| Formula | Symmetry | Method | Mean electron effective mass [m_e] |
|---|---|---|---|
| Ag2CdTiSe4 | P21/c | ML-r²SCAN | 2.38 |
| Cs2Zn2US4 | C2/m | ML-r²SCAN+rVV10 | 2.61 |
| AlGaLa2O6 | C2/m, No. 12 | ML-r²SCAN | 0.76 |
| HfAg2Cl6 | P-31m, No. 162 | ML-r²SCAN+rVV10 | 2.19 |